Estimated by a model fitted to DFT

Task: estimate the ML-estimated r²SCAN+rVV10 result for P6$_3$/mcm Ta$_5$N$_6$(0001)/Pnma PdGe(101).
Answer: work of interfacial separation 2.82 J m-2